{"formula": "BaZn3Hg3As14", "sg": "P1", "xc": "ML-r2SCAN meta-GGA", "r2SCAN high-frequency relative permittivity": 13}
{"formula": "La₄AlTe₆S", "sg": "No. 5", "xc": "ML-r2SCAN meta-GGA", "clamped-ion dielectric permittivity ε(∞)": 9}
{"formula": "Y9TiSi2O18", "sg": "Pm", "xc": "ML-r²SCAN+U and HSE06", "clamped-ion dielectric permittivity ε(∞)": 3.8}
{"formula": "zircon-type thulium vanadate", "xc": "ML-r²SCAN+U and HSE06", "clamped-ion dielectric permittivity ε(∞)": 3.9}
{"formula": "Sr3YbRhO6", "sg": "Amm2", "xc": "ML-HSE06 hybrid DFT", "clamped-ion dielectric permittivity ε(∞)": 4.0}
{"formula": "Ca₂SnS₃", "sg": "No. 164", "xc": "ML-r2SCAN meta-GGA", "clamped-ion dielectric permittivity ε(∞)": 6.8}
{"formula": "Rb₂AgI₃", "sg": "No. 62", "xc": "ML-HSE06 hybrid DFT", "clamped-ion dielectric permittivity ε(∞)": 3.3}
{"formula": "ordered Ca₀.₂₅Sr₀.₇₅O", "sg": "No. 63", "xc": "ML-r2SCAN meta-GGA", "clamped-ion dielectric permittivity ε(∞)": 3.5}
{"formula": "K6AgSn3SbTe11", "sg": "P1", "xc": "ML-r²SCAN and r²SCAN+rVV10", "clamped-ion dielectric permittivity ε(∞)": 7.0}
{"formula": "Cs₁₅Ir₃RhF₄₃", "sg": "No. 2", "xc": "ML-HSE06 hybrid DFT", "clamped-ion dielectric permittivity ε(∞)": 2.4}
{"formula": "GdSb₃O₆", "sg": "No. 12", "xc": "ML-HSE06, on the structure from r²SCAN", "ε_∞ (HSE06)": 4.4}
{"formula": "HgBe3Se4", "sg": "Pmn21", "xc": "ML-HSE06 hybrid DFT", "clamped-ion dielectric permittivity ε(∞)": 6.4}
{"formula": "ordered Zn₀.₂Mg₀.₈CN₂", "sg": "No. 9", "xc": "ML-r²SCANh", "clamped-ion dielectric permittivity ε(∞)": 3.2}
{"formula": "Sc₂InBiO₆", "sg": "No. 150", "xc": "ML-r2SCAN meta-GGA", "r2SCAN high-frequency relative permittivity": 5.1}
{"formula": "lithium gallium telluride", "sg": "No. 115", "xc": "ML-HSE06 hybrid DFT", "clamped-ion dielectric permittivity ε(∞)": 6.7}
{"formula": "CaB4O6F2", "sg": "P-1", "xc": "ML-r2SCAN meta-GGA", "clamped-ion dielectric permittivity ε(∞)": 2.3}
{"formula": "GaCCl₆F", "sg": "No. 2", "xc": "ML-HSE06 hybrid DFT", "clamped-ion dielectric permittivity ε(∞)": 2.5}
{"formula": "K₁₃Al₃SiPbO₁₄", "sg": "No. 2", "xc": "ML-r2SCAN meta-GGA", "clamped-ion dielectric permittivity ε(∞)": 2.7}
{"formula": "CsRhI₃", "sg": "No. 194", "xc": "ML-HSE06 hybrid DFT", "clamped-ion dielectric permittivity ε(∞)": 5.1}
{"formula": "Li₄BeF₆", "sg": "No. 9", "xc": "ML-HSE06 hybrid DFT", "clamped-ion dielectric permittivity ε(∞)": 1.9}
{"formula": "Rb₂PdSe₂", "sg": "No. 71", "xc": "ML-r2SCAN meta-GGA", "r2SCAN high-frequency relative permittivity": 5.8}
{"formula": "M-type hexaferrite LaFe₁₂O₁₉", "xc": "ML-HSE06 hybrid DFT", "clamped-ion dielectric permittivity ε(∞)": 6.1}
{"formula": "Cs₂RbYH₆", "sg": "No. 225", "xc": "ML-r2SCAN meta-GGA", "r2SCAN high-frequency relative permittivity": 3.0}
{"formula": "Tl3In2O5(OH)5", "sg": "Pm", "xc": "ML-r2SCAN meta-GGA", "r2SCAN high-frequency relative permittivity": 5.0}
{"formula": "bismuth stannate", "sg": "No. 227", "xc": "ML-r2SCAN meta-GGA", "r2SCAN high-frequency relative permittivity": 5.4}
{"formula": "Tb₃AlS₆", "sg": "No. 36", "xc": "ML-HSE06 hybrid DFT", "clamped-ion dielectric permittivity ε(∞)": 5.5}
{"formula": "SrLa₂TeO₇", "sg": "No. 14", "xc": "ML-r2SCAN meta-GGA", "r2SCAN high-frequency relative permittivity": 3.9}
{"formula": "RbTl4Al5Ge5O20", "sg": "P-4", "xc": "ML-HSE06 hybrid DFT", "clamped-ion dielectric permittivity ε(∞)": 2.8}
{"formula": "Tm₃Cu₃Bi₄", "sg": "No. 220", "xc": "ML-r2SCAN meta-GGA", "clamped-ion dielectric permittivity ε(∞)": 28}
{"formula": "Na₈Cu₇AgSeS₇", "sg": "No. 4", "xc": "ML-HSE06+D3", "clamped-ion dielectric permittivity ε(∞)": 4.6}
{"formula": "Gd₃ScO₆", "sg": "No. 148", "xc": "ML-r2SCAN meta-GGA", "clamped-ion dielectric permittivity ε(∞)": 4.0}
{"formula": "Ag₂₁Ge₂B₇MoO₂₈", "sg": "No. 2", "xc": "ML-r2SCAN meta-GGA", "r2SCAN high-frequency relative permittivity": 5.1}